According to ML-DFT (r2SCAN), B-Ni-Ta glass (32 at.% Ni and 11 at.% Ta, balance B) (remark: a learned potential made the glass) has a ΔE_f of -0.15 eV per atom.

According to ML-r2SCAN+rVV10, P-Te-Ge-Ga glass (36 at.% Te, 15 at.% Ge and 12 at.% Ga, balance P) (remark: a learned potential made the glass) has a ΔE_f of -0.03 eV per atom.

At the ML-r2SCAN+rVV10 level, amorphous Se69Ti31 oxide (remark: a learned potential made the glass) shows a ΔE_f of -1.74 eV per atom.

At the ML-r2SCAN+rVV10 level, (Al0.92La0.08)2O3 glass (remark: a learned potential made the glass) shows a ΔE_f of -3.28 eV per atom.

According to ML-r2SCAN+rVV10, amorphous Nb67Hf33 oxynitride with 20% N (remark: a learned potential made the glass) has a ΔE_f of -2.77 eV per atom.

At the ML-r2SCAN+rVV10 level, zirconium lanthanum yttrium magnesium oxide glass (Zr0.31La0.29Y0.25Mg0.15O1.58) (remark: a learned potential made the glass) shows a ΔE_f of -3.64 eV per atom.

According to ML-r2SCAN+rVV10, Si0.701N0.299:H glass (13 at.% H, density 2.402 g/cm³) (remark: a learned potential made the glass) has a ΔE_f of -0.32 eV per atom.

According to ML-r2SCAN+rVV10, Sn20.2Zr15.1Al3.5O31.8N29.4 glass (remark: a learned potential made the glass) has a ΔE_f of -1.79 eV per atom.

According to ML-r2SCAN+rVV10, Te-Se-Sb glass (14 at.% Se and 5 at.% Sb, balance Te) (remark: a learned potential made the glass) has a ΔE_f of 0.10 eV per atom.

At the ML-r2SCAN+rVV10 level, B21Y13.4Al7.6O48.2N9.9 glass (remark: a learned potential made the glass) shows a ΔE_f of -2.81 eV per atom.

According to ML-r2SCAN+rVV10, Si-O-H glass (17 at.% O and 7 at.% H, balance Si, density 2.283 g/cm³) (remark: a learned potential made the glass) has a ΔE_f of -0.43 eV per atom.

According to ML-r2SCAN+rVV10, amorphous Si65Ca32P3 oxide (remark: a learned potential made the glass) has a ΔE_f of -3.10 eV per atom.